Approximate values from a learned model for real and hypothetical materials.

We ran ML-r²SCAN+rVV10 on the 1L BiOCl/Sn(100) interface and found that its Wad (unrelaxed) is 0.3 J m-2.